Estimates for ideal, clean interfaces

## P63/mmc Zr(0001) on P63/mmc TiSe(10-10)
ML-predicted r²SCAN+rVV10 results
work of separation: 2.5 J/m²

## R32 Ni3S2(10-11) on Pm-3m CsBr(110)
ML-predicted r²SCAN+rVV10 results
remark: this method failed a lab check: work of separation
work of separation: 0.4 J/m²

## P2_1/m TaSe3(10-1) grown on Pm-3n Mo3Ga(111)
ML-predicted r²SCAN+rVV10 results
work of separation: 2.2 J/m²

## Im-3m Ta(100) grown on P-62m Pt2Ge(10-10)
ML-predicted r²SCAN+rVV10 results
work of separation: 5 J/m²

## P4_2/mnm Ti2N(111) grown on Fm-3m Al(100)
ML-predicted r²SCAN+rVV10 results
work of separation: 3.4 J/m²

## I4/mmm In(110) grown on Fm-3m NaI(110)
ML-predicted r²SCAN+rVV10 results
remark: this method failed a lab check: work of separation
work of separation: 0.3 J/m²

## Fm-3m Ag(111) on Pna21 ZnCl2(100)
ML-predicted r²SCAN+rVV10 results
remark: this method failed a lab check: work of separation
work of separation: 0.8 J/m²

## Pnma IrGe(101) on C2/m TaSb2(001)
ML-predicted r²SCAN+rVV10 results
work of separation: 3 J/m²

## Im-3m Li(100) grown on F-43m AlSb(110)
ML-predicted r²SCAN+rVV10 results
remark: this method failed a lab check: work of separation
work of separation: 1.5 J/m²

## Immm V3B4(001) grown on Pm-3m Ti3InN(100)
ML-predicted r²SCAN+rVV10 results
work of separation: 6.6 J/m²

## Im-3m W(111) on Fm-3m Ca(110)
ML-predicted r²SCAN+rVV10 results
work of separation: 2.4 J/m²